Estimated by a model fitted to DFT

* cubic V(110)/orthorhombic NiFe2O4(100) [spinel (110)] stack: ML-r2SCAN+rVV10 (remark: this method failed a lab check: work of separation) interface separation energy 3.56 J/m^2
* P-3m1 Ti2O(10-10) on P-6m2 NbN(10-10): ML-r2SCAN+rVV10 interface separation energy 4.48 J/m^2
* W(110) on an O-terminated PtCoO2(01−11) substrate: ML-r2SCAN+rVV10 (remark: this method has passed no lab check, and failed one on pairs that react) work of interfacial separation per unit area 3.71 J/m^2
* Fm-3m Pt(100) on Pnma PtGe(011): ML-r2SCAN+rVV10 interface separation energy 3.43 J/m^2
* Ti(0001) on a NbSi2(11−21) substrate: ML-r2SCAN+rVV10 (remark: this method has passed no lab check, and failed one on pairs that react) work of interfacial separation per unit area 4.37 J/m^2
* R-3m Y2C(10-14) on P-6m2 WC(10-10): ML-r2SCAN+rVV10 interface separation energy 3.14 J/m^2
* orthorhombic Zr2Se(110)/cubic Co(110) stack: ML-r2SCAN+rVV10 interface separation energy 4 J/m^2
* P-6m2 TaN(10-10) on P63/mmc MgMoN2(10-12): ML-r2SCAN+rVV10 (remark: this method failed a lab check: work of separation) interface separation energy 1.74 J/m^2